The numbers that follow are not calculations or measurements: all are machine-learned estimates of what the specified method would give. Some random noise has been added.

The estimated HSE06 number for the pair binding energy (energy of the isolated neutral defects minus that of the neutral pair) of Cd occupying one Si site and the Hf-on-Ge substitution on neighbouring sites in SiGe, ordered as zinc blende (the real alloy is random) is 0.84 eV.
Going by estimated HSE06, the association energy (energy released on pairing, with all species neutral) for the Be_Ge substitutional defect adjacent to C at a site normally held by Ge in SiGe, ordered as zinc blende (the real alloy is random) should be -0.4 eV.
The short answer is that the estimated HSE06 binding energy (drop in energy from two distant neutral defects to one neutral pair) for the In-on-Si substitution in the first coordination shell of one N atom in an interstitial position in Si is 1.0 eV.
When substitutional Mo immediately neighbouring one Pd atom in an interstitial position in Si (Fd-3m) is treated with estimated HSE06, the neutral-pair binding energy (positive when the pair is more stable than its separate neutral parts) is 2.6 eV.
Entry for a monovacancy directly beside a substitutional Co atom in germanium: estimated HSE06 neutral-pair binding energy (positive when the pair is more stable than its separate neutral parts) = 1.3 eV.
We consider SiGe, ordered as zinc blende (the real alloy is random) containing the Mn_i defect and P occupying one Si site as nearest neighbours, for which the estimated HSE06 pair stabilization energy (energy saved by combining two neutral defects into a neutral complex) is 0.8 eV.
At the estimated HSE06 level, the interstitial binding energy (relative to the existing neutral cluster and a distant neutral interstitial, positive if bound) for the vacancy-dopant cluster Te4V in germanium after capturing the Cr interstitial is 1.1 eV.
The stepwise interstitial binding energy that estimated HSE06 assigns to a vacancy whose nearest neighbours include two S in silicon after capturing one Fe atom in an interstitial position (remark: all defects neutral) is 2.47 eV.
Estimated HSE06 predicts the incremental binding energy (separate cluster and interstitial minus the combined complex, all neutral) for an interstitial C atom held at a complex of one vacancy and two Sn on adjoining lattice sites in germanium to be about 4.21 eV.
For N occupying one Ge site and one Cd atom in place of a host Si atom on neighbouring sites in SiGe (F-43m), the estimated HSE06 neutral binding energy (referenced to the two isolated neutral defects, positive if pairing is favoured) is about 2.3 eV.
For the Ag_i defect and the Cd_Ge substitutional defect side by side in SiGe, ordered as zinc blende (the real alloy is random), we find the estimated HSE06 defect-pair binding energy (all species neutral, positive for attraction) to be 1.7 eV.
The estimated HSE06 pair stabilization energy (energy saved by combining two neutral defects into a neutral complex) for substitutional Ag and substitutional Bi in adjacent positions in the Ge lattice is 1.18 eV.
